According to ML-r2SCAN+rVV10, bilayer GeSnSe3 (remark: this method failed a lab check) has an interlayer separation energy of 0.299 J/m².